Surrogate-model predictions

Task: estimate the surrogate HSE06 result for P on the F site paired with a H_i interstitial in fluorite CaF2 (remark: shallow levels aren't counted).
Answer: -1/-3 ionization level above the VBM 8.28 eV